{"formula": "Mg3Si5As6", "sg": "R3", "case": "at 300 K", "xc": "ML-r2SCAN+rVV10", "phonon thermal conductivity of the isotopically pure crystal [W/(m·K)]": 8.6}